These calculated values have been blurred a little, so none is exact

According to approximate HSE, C substituting for O neighboring N substituting for O in o-hafnium dioxide [Pca2_1, No. 29] (remark: C_O–N_O(+5) may not be converged; the host may rearrange around C_O(+6); C_O(+6) may not be converged) has a binding energy Eb (energy released on pairing) for (C(O)–N(O))••••• formed from C(O)•••••• + N(O)′ of 2.44 eV.
At the approximate r²SCAN level, O migration by the vacancy mechanism in SiC [P63mc] (4H, on C's site, paired with a vacancy of C, charge +2) shows a barrier to migration along the (0 0 1) plane of 3.76 eV.